Machine-learning estimates, not calculations

- HfO2 (Pca21), La_Hf-Ni_i pair: surrogate HSE06 (remark: shallow levels aren't counted) +1/0 level relative to the VBM 2.55 eV